Neural-network predictions for possibly hypothetical materials.

Q: What does ML-r2SCAN+rVV10 with HSE06 band edges give for an In (101)/LaGaO3 (100) stack?
A: The Schottky barrier height for electrons is 1.69 eV.

Task: estimate the ML-r²SCAN result for an amorphous SiO2/HfO2 gate stack with 50% B–50% In oxide dipole layer (remark: a learned potential made the glass; this method failed a lab check; the HfO2 is largely crystalline).
Answer: Vt shift -0.122 V